Estimated by a model fitted to DFT

crystal	method	remark	work of separation [J/m²]
R-3m Bi2Se3(0001) on P4/nmm BiOF(001)	ML-predicted r2SCAN+rVV10	-	0.3
Fm-3m YSe(100) deposited on Fm-3m Fe3Si(110)	ML-predicted r2SCAN+rVV10	-	1.7
Pm-3m SrMg(100) deposited on P4_2/mnm SnO2(100)	ML-predicted r2SCAN+rVV10	this method failed a lab check: work of separation	2.5
Fm-3m Au(110) on Cmc21 Ag5SbS4(110)	ML-predicted r2SCAN+rVV10	this method failed a lab check: work of separation	1.2
P-6m2 TaN(10-11) on Imm2 Cu2GeTe3(010)	ML-predicted r2SCAN+rVV10	-	2.4
P-6m2 WN(10-10) on P-4m2 InGaAs2(001) [zincblende (100)]	ML-predicted r2SCAN+rVV10	this method failed a lab check: work of separation	0.8
Sr(111) on KMgF3(110) (cubic perovskite structure)	ML-predicted r2SCAN+rVV10	this method failed a lab check: a work of adhesion's change between two substrates	0.5
spinel-structured MgGa2O4(001)/CuZn(110) interface	ML-predicted r2SCAN+rVV10	this method failed a lab check: a work of adhesion's change between two substrates	0.7
P4/nmm NdOBr(001) deposited on Im-3 IrAs3(100)	ML-predicted r2SCAN+rVV10	-	0.3
Fm-3m RbH(110) deposited on P2_1/m HfSe3(10-1)	ML-predicted r2SCAN+rVV10	-	0.7
I4/m Zr5Te4(110) deposited on Immm Li2PdO2(001)	ML-predicted r2SCAN+rVV10	this method failed a lab check: work of separation	1
R32 Ni3S2(10-11) deposited on Pm-3m TiIr3(110)	ML-predicted r2SCAN+rVV10	-	2.9